Estimates, from a fitted model

Columns: ML-estimated bandgap [eV]; ML-estimated Debye temperature [K]; ML-estimated static relative permittivity; ML-estimated point of fusion [kelvin]; ML-estimated bulk modulus B [GPa]
Sr4.9Ca0.1Te3O14 = 4.02 401 14.7 1862 108
K8.55Rb0.45Bi13S24 = 1.35 201 46.8 1052 34.3
BiCrSe3O9 = 2.73 286 13.4 1008 40.7
Sr3HfBi2S8 (Pnma) = 1.33 244 59 1440 53
Tb3Si2S8Br = 2.89 277 12.9 1480 56
SiSmSbTe4 = 0.67 175 35.2 1104 32.3
ScGaO3 = 4.93 614 14.6 2205 197
Ag6H7C3F = 2.52 227 9.3 639 39.1